Predictions of a model fitted to DFT.

The (100) surface of TlBS3 in P21/c was studied in ML-r²SCAN, where its E_vac − E_VBM equals 5.52 eV.
The (101) facet of tetragonal Mg₂HgCdS₄ in P4̄2m was studied in ML-r²SCAN, where its E_vac − E_VBM equals 6.35 eV.
The (0001) facet of rhombohedral In₂WN₄ in R3̄ was studied in ML-r²SCAN, where its E_vac − E_VBM equals 5.46 eV.
Within ML-r²SCAN, the (210) facet of orthorhombic SrScO(BO₃) in Pnma is found to have an E_vac − E_VBM of 5.62 eV.